# A fitted model's guesses for real and hypothetical materials (not first-principles results)

ML-HSE06 with spin–orbit coupling run on GaAs0.875Sb0.125/Al0.9375Ga0.0625As on GaAs(001) (remark: this method failed a lab check) finished: valence band offset Ev(first layer) − Ev(second layer) = 0.77 eV